None of the values below was calculated or measured; each is a machine-learned estimate of what the named method would yield. Some random noise has been added.

Result for W(110) on Ta-ended tungsten carbide-type TaN(10-12) with B at a dose of 3.5e14 cm^-2 where the two meet (remark: not checked against measurements), ML-r2SCAN level, work of separation (relaxed, with the impurity staying on whichever surface gives the lower energy): 5.3 J/m2.
The relaxed adhesion energy (work per area to split the interface, minimized over which surface keeps the impurity) that ML-r2SCAN+rVV10 assigns to the TiN(001)/PtSi(011) (MnP structure) stack with 6.0 atoms of H per square nanometre between the layers (remark: this method has passed no lab check, and failed one on pairs that react) is 0.4 J/m2.
In the ML-r2SCAN description of the interface between Al(111) and molybdenum disilicide-type MoSi2(001) containing N at an areal density of 6.1 nm^-2 (remark: not checked against measurements), the relaxed separation work is about 1.4 J/m².
This section concerns rutile-type RuO2(101) coated with Ir(111), with Cl at a coverage of 0.53 ML at the boundary (remark: this method has passed no lab check, and failed one on pairs that react), whose relaxed interfacial work of separation in ML-r2SCAN+rVV10 is about 0.5 J/m2.
ML-r2SCAN+rVV10 | Zr-ended ZrB2(0001) (aluminium diboride structure) covered first with F at an areal density of 11.5 nm^-2 and then with Sb(0001) (remark: this method has passed no lab check, and failed one on pairs that react) | relaxed adhesion energy (work per area to split the interface, minimized over which surface keeps the impurity) | 0.31 J/m²
Note on fluorite-type ThO2(111) covered first with O at an areal density of 5.3 nm^-2 and then with NiAl(110) (remark: not checked against measurements): work of separation (relaxed, with the impurity staying on whichever surface gives the lower energy) with ML-r2SCAN is about 0.92 J/m².
For a film of Pd(001) on MoO2(100) (tugarinovite structure) with 12.8 atoms/nm² of Cl at the interface (remark: not checked against measurements), the relaxed work of separation (impurity left on the energetically preferred surface) expected from ML-r2SCAN is 1.72 J/m².
